* Nb3Au on ZnS(001): ML-r2SCAN with HSE06 band edges (remark: this method failed a lab check) electron Schottky barrier 1.2 eV